Surrogate-model predictions

[ML-DFT-HSE06] tetragonal ZrO2, Se diffusing interstitially, q = +2: migration barrier = 1.56 eV
[ML-estimated DFT-HSE06] rhombohedral perovskite AlLaO3, Ni–Ca defect pair (Ni_i–Ca_La) (remark: shallow levels aren't counted): E(+2/+1) - E_VBM = 1.3 eV
[ML-estimated DFT-HSE06] alpha-quartz SiO2 in P3221, Sc on Si's site next to a vacancy of O (remark: shallow levels aren't counted): E_CBM - E(+1/-1) = 3.58 eV
[ML-predicted DFT-r2SCAN] zinc-blende InP, N diffusing interstitially, q = -1: migration barrier = 1.55 eV
[ML-DFT-r2SCAN] WC-type TaN, diffusion of N-site Cu via N vacancies: migration barrier = 4.82 eV
[surrogate DFT-HSE06] zinc-blende Si0.5Ge0.5, vacancy–Al defect pair (VSi–AlSi), ordered alloy: pair binding energy (isolated defects minus complex) for Al_Si (q = -1) + V_Si (q = 0) -> (Al_Si-V_Si) (q = -1) = 0.17 eV
[ML-DFT-HSE06] zinc-blende GaAs, Ti–F defect pair (TiGa–FAs): pair binding energy (isolated defects minus complex) for F_As (q = +1) + Ti_Ga (q = 0) -> (F_As-Ti_Ga) (q = +1) = 0.83 eV
[estimated DFT-HSE06] 4H-SiC, O–Ga defect pair (O_i–Ga_C) (remark: shallow levels aren't counted): E(+2/+1) - E_VBM = 0.28 eV
[estimated DFT-HSE06] diamond cubic Si in Fd-3m, Fe–vacancy defect pair (Fe_i–V_Si) (remark: shallow levels aren't counted): E(-1/-2) - E_VBM = 1.1 eV
[estimated DFT-HSE06] A-La2O3, Fe–W defect pair (Fe_i–W_La) (remark: shallow levels aren't counted): E(+3/+2) - E_VBM = 2.8 eV
[surrogate DFT-HSE06] α-SnO in P4/nmm, Ta–Si defect pair (TaSn–SiO) (remark: shallow levels aren't counted): E(+5/+1) - E_VBM = 0.06 eV
[ML-predicted DFT-HSE06] β-Ga2O3, Mo–Ga defect pair (MoGa–GaO) (remark: shallow levels aren't counted): E(0/-1) - E_VBM = 3.78 eV
[estimated DFT-HSE06] wurtzite AlN, Ti diffusing interstitially, q = +1: migration barrier = 2.01 eV
[estimated DFT-HSE06] monoclinic HfO2 in P2_1/c, P–Nb defect pair (PO–NbHf): pair binding energy (isolated defects minus complex) for Nb_Hf (q = +1) + P_O (q = +5) -> (Nb_Hf-P_O) (q = +6) = -0.78 eV
[ML-DFT-HSE06] CaF2 in Fm-3m, Sc on Ca's site next to interstitial H (remark: shallow levels aren't counted): E(0/-1) - E_VBM = 9.17 eV
[ML-estimated DFT-HSE06] β-Si3N4, diffusion of N-site Br via N vacancies, q = -1: migration barrier = 4.97 eV
[estimated DFT-r2SCAN] GeO2 in P3121, H migration by the interstitial mechanism, α-quartz, charge -1: migration barrier = 0.77 eV
[ML-predicted DFT-HSE06] α-Al2O3 in R-3c, Zr on Al's site next to interstitial Fe: pair binding energy (isolated defects minus complex) for Zr_Al (q = 0) + Fe_i (q = 0) -> (Zr_Al-Fe_i) (q = 0) = 1.01 eV
[ML-DFT-r2SCAN] zinc-blende GaSb, diffusion of Ga-site Zr via Ga vacancies, q = +2: migration barrier = 1.8 eV
[surrogate DFT-HSE06] hafnon (HfSiO4), Y–Na defect pair (YHf–NaHf): pair binding energy (isolated defects minus complex) for Na_Hf (q = +1) + Y_Hf (q = 0) -> (Na_Hf-Y_Hf) (q = +1) = 0.37 eV
[ML-estimated DFT-r2SCAN] In2O3 in Ia-3, Ni migration by the interstitial mechanism, bixbyite, charge +3: migration barrier = 1.09 eV
[ML-DFT-HSE06] α-GaN, Li–Ga defect pair (Li_i–Ga_i): pair binding energy (isolated defects minus complex) for Fermi level at the valence band maximum = -1.02 eV
[surrogate DFT-HSE06] cubic Y2O3 in Ia-3, Zr–Zn defect pair (ZrY–ZnY): pair binding energy (isolated defects minus complex) for Zn_Y (q = -1) + Zr_Y (q = +1) -> (Zn_Y-Zr_Y) (q = 0) = 0.49 eV
[ML-estimated DFT-r2SCAN] fluorite-type CoSi2, He diffusing interstitially: migration barrier = 0.31 eV
[ML-estimated DFT-HSE06] diamond-cubic Ge in Fd-3m, interstitial O next to interstitial O: pair binding energy (isolated defects minus complex) for neutral pair from neutral constituents = 0.6 eV
[surrogate DFT-HSE06] ZnTe in F-43m, Zr–Te defect pair (ZrZn–TeZn): pair binding energy (isolated defects minus complex) for Te_Zn (q = 0) + Zr_Zn (q = +2) -> (Te_Zn-Zr_Zn) (q = +2) = 0.22 eV
[ML-estimated DFT-r2SCAN] rutile TiO2, Cr diffusing interstitially, q = +2: migration barrier = 1.43 eV
[ML-predicted DFT-HSE06] wurtzite BeO in P6_3mc, Sr–Na defect pair (SrBe–NaBe): pair binding energy (isolated defects minus complex) for Na_Be (q = 0) + Sr_Be (q = 0) -> (Na_Be-Sr_Be) (q = 0) = 0.97 eV